* Si0.6Mg0.4O1.6 deposited on 4H-SiC: ML-r2SCAN with hybrid band edges (remark: a learned potential made the glass; this method failed a lab check) electron barrier 2.07 eV
* amorphous Y1O0.91P0.39 on InP: ML-r2SCAN with hybrid band edges (remark: a learned potential made the glass; this method failed a lab check) electron barrier 1.75 eV